ML estimates for possibly hypothetical materials (not first-principles results).

Calculations on Nb₅Se₄I₄ (R3) with ML-DFT-r2SCAN yield an effective hole mass of 7.3 m_0. Calculations on LiPb2Br5 (C2/c) with ML-r2SCAN+rVV10 yield an effective hole mass of 1.60 m_0. With ML-r2SCAN+U, we obtain for ZrV2O6 (C2/c) an effective hole mass of 4.4 m_0. With ML-r2SCAN+rVV10, we obtain for C₁₇H₂₂As₂F₂ (P1) an effective hole mass of 8.7 m_0. Calculations on Cs₂TlPaS₄ (P2/m) with ML-r2SCAN+rVV10 yield an effective hole mass of 0.78 m_0. With ML-DFT-r2SCAN, we obtain for Li2PuO4 (Pbam) an effective hole mass of 5.5 m_0. Calculations on CaZn₃S₄ (R3) with ML-r2SCAN+rVV10 yield an effective hole mass of 1.70 m_0. Calculations on FrK₂TaSi₄ (I-42m) with ML-r2SCAN+rVV10 yield an effective hole mass of 1.04 m_0.